Estimates for ideal, clean interfaces

[estimated r2SCAN+rVV10] Fe4N(100) on NbTe2(20-1): work of separation (WoS) = 1.83 J/m2
[estimated r2SCAN+rVV10] LuS(100) on Bi2Al4O9(010) (remark: this method failed a lab check: work of separation): work of separation (WoS) = 1.38 J/m2
[estimated r2SCAN+rVV10] Nb2B3(111) on CaTi2O4(001): work of separation (WoS) = 2.06 J/m2
[estimated r2SCAN+rVV10] PtAl(100) on V5Si3(100): work of separation (WoS) = 4.21 J/m2
[estimated r2SCAN+rVV10] CeO2(111) with a Fe(110) overlayer (remark: this method failed a lab check: a work of adhesion's change between two substrates): interfacial cleavage energy = 2.25 J/m2
[estimated r2SCAN+rVV10] MoC(10−10) with a TiAl(101) overlayer (remark: this method has passed no lab check, and failed one on pairs that react): interfacial cleavage energy = 4.8 J/m2
[estimated r2SCAN+rVV10] Ta4N5(100) on MnPt(110): work of separation (WoS) = 2.78 J/m2
[estimated r2SCAN+rVV10] Li(111) on Ru7B3(0001): work of separation (WoS) = 3.3 J/m2
[estimated r2SCAN+rVV10] Fm-3m Cu(100) on P3121 IrGe4(0001): work of separation (WoS) = 2.59 J/m2
[estimated r2SCAN+rVV10] ScSe(100) on YPt2(111): work of separation (WoS) = 2.14 J/m2
[estimated r2SCAN+rVV10] bixbyite-structured In2O3(110) with a Be(0001) overlayer (remark: this method failed a lab check: a work of adhesion's change between two substrates): interfacial cleavage energy = 2.56 J/m2
[estimated r2SCAN+rVV10] Pt2Ge(10-11) on Ni3C(10-14): work of separation (WoS) = 3.95 J/m2
[estimated r2SCAN+rVV10] LaPt2(100) on Sr2ZnN2(001) (remark: this method failed a lab check: work of separation): work of separation (WoS) = 1.85 J/m2
[estimated r2SCAN+rVV10] Im-3m Li(100) on Fm-3m Ir(110): work of separation (WoS) = 3.74 J/m2
[estimated r2SCAN+rVV10] I41/amd BaCu2O2(100) on Pnma K2SO4(100): work of separation (WoS) = 0.73 J/m2
[estimated r2SCAN+rVV10] P63/mmc Mg(0001) on Pm-3m VIr3(100): work of separation (WoS) = 3.81 J/m2